# Properties predicted by machine learning (not calculations)

* amorphous (SiO2)0.48(MgO)0.38(TiO2)0.14: ML-r2SCAN (remark: a learned potential made the glass) predicted band gap (tail states included) 3.19 eV
* amorphous Y$_{2}$O$_{3}$/Al$_{2}$O$_{3}$-doped SiO$_{2}$ (15 mol% Y$_{2}$O$_{3}$ and 4.8 mol% Al$_{2}$O$_{3}$): ML-r2SCAN (remark: a learned potential made the glass) predicted band gap (tail states included) 4.74 eV
* amorphous Ge12Si24S64 (at.%): ML-r²SCAN+D3 (remark: a learned potential made the glass) predicted band gap excluding tail states 2.66 eV
* amorphous Al66As34 oxide: ML-r2SCAN (remark: a learned potential made the glass) predicted band gap (tail states included) 3.70 eV
* amorphous (La2O3)0.301(SiO2)0.601(Sc2O3)0.098: ML-r2SCAN (remark: a learned potential made the glass) predicted band gap (tail states included) 4.50 eV
* amorphous Sb26S74 (at.%): ML-HSE06 (remark: a learned potential made the glass) predicted band gap excluding tail states 1.94 eV
* amorphous (MgO)0.473(SiO2)0.343(Al2O3)0.154(Y2O3)0.03: ML-r2SCAN (remark: a learned potential made the glass) predicted band gap (tail states included) 4.18 eV
* amorphous (Ga2O3)0.562(MgO)0.438: ML-HSE06 (remark: a learned potential made the glass) predicted band gap (tail states included) 4.17 eV
* amorphous Ta68Sb32 oxynitride with 27% N: ML-HSE06 (remark: a learned potential made the glass) predicted band gap (tail states included) 3.12 eV
* amorphous As44Se42S14 (at.%): ML-r²SCAN+D3 (remark: a learned potential made the glass) predicted band gap excluding tail states 1.73 eV
* amorphous Al7Sb39Te16Se38 (at.%): ML-HSE06 (remark: a learned potential made the glass) predicted band gap excluding tail states 1.68 eV
* amorphous Si0.78Ti0.22O1.85N0.1: ML-r2SCAN (remark: a learned potential made the glass) predicted band gap (tail states included) 2.83 eV
* amorphous Ga12Ge23Sb19S46 (at.%): ML-HSE06 (remark: a learned potential made the glass) predicted band gap excluding tail states 1.85 eV
* amorphous Ge60Te31Se9 (at.%): ML-r²SCAN+D3 (remark: a learned potential made the glass) predicted band gap excluding tail states 1.07 eV
* amorphous Al0.52Si0.29La0.19O1.41N0.16: ML-HSE06 (remark: a learned potential made the glass) predicted band gap (tail states included) 4.70 eV
* amorphous Si58Te42 (at.%): ML-HSE06 (remark: a learned potential made the glass) predicted band gap excluding tail states 1.68 eV
* amorphous Al39Ta24Sr23Si14 oxide: ML-r2SCAN (remark: a learned potential made the glass) predicted band gap (tail states included) 4.14 eV
* amorphous (Ta2O5)0.304(SiO2)0.519(Al2O3)0.178: ML-HSE06 (remark: a learned potential made the glass) predicted band gap (tail states included) 4.87 eV
* amorphous Ga13Ge4Se83: ML-r²SCAN+D3 (remark: a learned potential made the glass) predicted band gap excluding tail states 1.39 eV
* amorphous Mg0.57La0.43O1.13N0.06: ML-r2SCAN (remark: a learned potential made the glass) predicted band gap (tail states included) 2.98 eV
* amorphous Ga7Ge8Te85: ML-r²SCAN+D3 (remark: a learned potential made the glass) predicted band gap excluding tail states 0.89 eV
* amorphous La51Si35Y14 oxynitride with 20% N: ML-r2SCAN (remark: a learned potential made the glass) predicted band gap (tail states included) 3.29 eV
* amorphous Ge8Si10As10Se29S43 (at.%): ML-r²SCAN+D3 (remark: a learned potential made the glass) predicted band gap excluding tail states 2.19 eV
* amorphous Si0.7Sr0.24Al0.06O0.87N0.58: ML-r2SCAN (remark: a learned potential made the glass) predicted band gap (tail states included) 3.33 eV
* amorphous Si0.74Al0.14Sc0.12O1.27N0.4: ML-r2SCAN (remark: a learned potential made the glass) predicted band gap (tail states included) 3.33 eV
* amorphous Si82S18 (at.%): ML-HSE06 (remark: a learned potential made the glass) predicted band gap excluding tail states 2.09 eV
* amorphous Sb17As8Te66S9: ML-r²SCAN+D3 (remark: a learned potential made the glass) predicted band gap excluding tail states 0.93 eV
* amorphous Ta0.4Si0.36Y0.24O1.29N0.53: ML-HSE06 (remark: a learned potential made the glass) predicted band gap (tail states included) 3.70 eV
* amorphous Ga6Ge7Si7S80: ML-HSE06 (remark: a learned potential made the glass) predicted band gap excluding tail states 2.93 eV
* amorphous S oxynitride with 40% N: ML-r2SCAN (remark: a learned potential made the glass) predicted band gap (tail states included) 2.82 eV
* amorphous As72Y28 oxide: ML-HSE06 (remark: a learned potential made the glass) predicted band gap (tail states included) 4.65 eV
* amorphous Ti51Si43Mg6 oxide: ML-r2SCAN (remark: a learned potential made the glass) predicted band gap (tail states included) 3.02 eV